Rough figures, taken from calculations and perturbed at random

Compound & System & Functional & Result \\
\hline
orthorhombic Si2N2O & one C atom in place of a host N atom next to N on the O sublattice & approximate HSE06 & binding energy of the +1 complex 1.01 eV \\
4H-SiC & C in place of one Si atom paired with substitutional Mg on the Si sublattice & approximate HSE06 & defect-pair binding energy for C_Si(0) + Mg_Si(-1) → C_Si–Mg_Si(-1) 0.14 eV \\